Hf4Sc13Mn2AlCo10 (space group P-62m), Al migration by the vacancy mechanism, path: the easiest by ML-r²SCAN on a learned potential's paths -> migration barrier 2.01 eV